Machine-learning estimates for materials that may not exist (not first-principles results)

compound  functional  result
cuprite Cu2O(110) deposited on orthorhombic LiB3O5(100)  ML-r²SCAN+rVV10 with HSE06 band edges  hole barrier from Cu2O into LiB3O5 4.5 eV
hexagonal CdSe(10-10) deposited on rhombohedral Sb2Te3(0001)  ML-r²SCAN+rVV10 with HSE06 band edges  hole barrier from CdSe into Sb2Te3 -0.9 eV